Compound; Space group; Method; Bulk resistivity at room temperature [μΩ·cm]
AlSiNi2Pt2; C2/m; ML-r²SCAN; 13.3